Machine-learning estimates, not calculations

[ML-estimated r2SCAN+rVV10] Fm-3m NbN(100) on Fm-3m Co2MnSn(100): ideal work of separation = 3.3 J m-2
[ML-estimated r2SCAN+rVV10] Pm-3m TiIr3(111) on P63/mmc Hf(0001): ideal work of separation = 5.7 J m-2
[ML-estimated r2SCAN+rVV10] P63/mmc MoS2(0001) on R-3 MgTiO3(0001): ideal work of separation = 0.43 J m-2
[ML-estimated r2SCAN+rVV10] hexagonal Ru(10-11) grown on hexagonal LaGa2(10-11): ideal work of separation = 3.31 J m-2
[ML-estimated r2SCAN+rVV10] orthorhombic Mo2C(010) grown on CrSi2-type TaGe2(10-10): ideal work of separation = 4.03 J m-2
[ML-estimated r2SCAN+rVV10] C49 ZrSi2(021) grown on tetragonal TaO2(110): ideal work of separation = 1.53 J m-2
[ML-estimated r2SCAN+rVV10] Fm-3m ErSb(100) on P63/mmc Mg(10-11): ideal work of separation = 1.18 J m-2
[ML-estimated r2SCAN+rVV10] trigonal Ti6O(10-10) grown on B2 YbIn(100): ideal work of separation = 3.15 J m-2
[ML-estimated r2SCAN+rVV10] trigonal Sb2Te(0001) grown on cubic Co3O4(111) (remark: this method failed a lab check: work of separation): ideal work of separation = 1.05 J m-2
[ML-estimated r2SCAN+rVV10] tetragonal WB(001) grown on A15 Cr3Si(100): ideal work of separation = 5.43 J m-2
[ML-estimated r2SCAN+rVV10] Ni2B(112) covered by Ru(0001) (remark: this method has passed no lab check, and failed one on pairs that react): ideal work of separation = 4.72 J m-2
[ML-estimated r2SCAN+rVV10] P6222 TaGe2(10-11) on F-43m BN(100) (remark: this method failed a lab check: work of separation): ideal work of separation = 2.64 J m-2